## Ca2ScSbO6 (P21/c), (010) surface, from the bulk band edges
ML-hybrid DFT (HSE06) results
electron affinity: 2.1 eV

## Na1 O6 Sb1 Sr3(10-11) slab (R-3c), from the bulk band edges
ML-hybrid DFT (HSE06) results
electron affinity: 0.4 eV

## orthorhombic perovskite PrRhO3(100) slab, from the bulk band edges
ML-hybrid DFT (HSE06) results
remark: 4f levels left out
electron affinity: 3.3 eV

## potassium phosphide K2P3 (Fmmm), (110) face, from the bulk band edges
ML-r2SCAN+rVV10 results
electron affinity: 2.0 eV

## Cl1 F2 Pr1(01-12) slab (P-3m1), from the bulk band edges
ML-r2SCAN+U results
remark: 4f levels left out
electron affinity: 2.1 eV

## Li6 O2 P2 S3 Se3(103) slab (P-1), from the bulk band edges
ML-hybrid DFT (HSE06) results
electron affinity: 2.9 eV

## strontium hafnium palladium oxide Sr3Hf14Pd5O41 (R3), (01-12) face, from the bulk band edges
ML-DFT (r2SCAN) results
electron affinity: 4.2 eV

## cesium cadmium telluride Cs2Cd3Te4 (P42/mcm), (102) face, from the bulk band edges
ML-r2SCAN+rVV10 results
electron affinity: 2.9 eV

## Ge3 O6 W1(001) slab (C2/c), from the bulk band edges
ML-hybrid DFT (HSE06) results
electron affinity: 3.9 eV

## cadmium strontium oxide Cd2SrO3 (P-3m1), (10-12) face, from the bulk band edges
ML-DFT (r2SCAN) results
electron affinity: 3.3 eV

## nickel molybdenum oxide Ni2MoO4 (P-1), (010) face, from the bulk band edges
ML-DFT (r2SCAN) results
electron affinity: 4.2 eV

## LaVCuO5 (Pnma), (001) surface, from the bulk band edges
ML-DFT (r2SCAN) results
electron affinity: 4.6 eV

## RbAg2F3 (Pmmn), (100) surface, from the bulk band edges
ML-DFT (r2SCAN) results
electron affinity: 3.8 eV

## Cu2 Se2 Si1 Te2 Zn1(310) slab (C2), from the bulk band edges
ML-hybrid DFT (HSE06) results
electron affinity: 4.0 eV

## barium disilicate (BaSi2O5) (Cmce), (001) face, from the bulk band edges
ML-DFT (r2SCAN) results
electron affinity: -0.3 eV

## scandium nitride (ScN) (Fm-3m), (210) face, from the bulk band edges
ML-DFT (r2SCAN) results
electron affinity: 3.3 eV

## gallium niobium oxide GaNb3O9 (Pmc21), (210) face, from the bulk band edges
ML-hybrid DFT (HSE06) results
electron affinity: 4.5 eV

## nickel aluminum oxide Ni2Al2O5 (P-1), (01-1) face, from the bulk band edges
ML-hybrid DFT (HSE06) results
electron affinity: 1.8 eV

## europium chromium oxide Eu2CrO6 (C2/c), (20-1) face, from the bulk band edges
ML-hybrid DFT (HSE06) results
electron affinity: 5.4 eV

## EuScO3 (C2/m), (001) surface, from the bulk band edges
ML-hybrid DFT (HSE06) results
electron affinity: 3.8 eV

## strontium tungsten oxide Sr3W2O9 (R-3c), (01-12) face, from the bulk band edges
ML-DFT (r2SCAN) results
electron affinity: 2.9 eV

## ZnSc2Se4 spinel(111) slab, from the bulk band edges
ML-hybrid DFT (HSE06) results
electron affinity: 4.1 eV

## Nb1 Nd3 Ni1 O10 Zr1(10-14) slab (R3c), from the bulk band edges
ML-hybrid DFT (HSE06) results
remark: 4f levels left out
electron affinity: 2.1 eV

## Y2(CO3)3 (I213), (111) surface, from the bulk band edges
ML-hybrid DFT (HSE06) results
electron affinity: 1.4 eV

## Be1 Cs1 F9 Tl2 Zn2(103) slab (P-1), from the bulk band edges
ML-hybrid DFT (HSE06) results
electron affinity: 1.9 eV

## Ba1 Ca3 O8 Si2(100) slab (P21/c), from the bulk band edges
ML-DFT (r2SCAN) results
electron affinity: 0.3 eV

## sodium gallium sulfide NaGaS2 (I-42d), (101) face, from the bulk band edges
ML-DFT (r2SCAN) results
electron affinity: 2.3 eV

## LuMoO4F (P21/c), (010) surface, from the bulk band edges
ML-hybrid DFT (HSE06) results
electron affinity: 4.5 eV

## ruthenium silicide RuSi2 (P6222), (0001) face, from the bulk band edges
ML-hybrid DFT (HSE06) results
electron affinity: 3.7 eV

## hafnium titanium oxide HfTi2O6 (P42/mnm), (001) face, from the bulk band edges
ML-DFT (r2SCAN) results
electron affinity: 3.9 eV

## Ba2 Co1 O7 Si2(110) slab (C2/c), from the bulk band edges
ML-hybrid DFT (HSE06) results
electron affinity: 1.0 eV

## lithium chromium zirconium sulfide LiCrZrS4 (Imma), (011) face, from the bulk band edges
ML-hybrid DFT (HSE06) results
electron affinity: 3.8 eV